Estimates, from a fitted model

# ML-estimated band gap [electronvolts]; ML-estimated static dielectric constant; ML-estimated Debye temperature [K]; ML-estimated thermal conductivity [W/mK]; ML-estimated energy of formation [eV/atom]
SrSi₇P₂.₅As₇.₅ = 1.2, 16.2, 310, 2.96, -0.30
Fm3̄m Cs₂KTbBr₆ = 5.3, 6.9, 130, 0.55, -2.18
CsInSiHg4S8 = 2.4, 14.0, 160, 0.420, -0.62
P6₃ La₃NiBSe₇ = 1.4, 16.5, 230, 0.93, -1.56
Ag2ZnSn0.3Ge0.7S4 = 2.3, 8.8, 250, 0.63, -0.48
Na₂CdGeS₄ = 2.9, 9.0, 240, 1.52, -0.95
Lu(InO₂)₃ = 3.3, 11.1, 410, 9.0, -2.43
K₄La₃BiS₈ = 2.2, 18.8, 240, 0.99, -1.78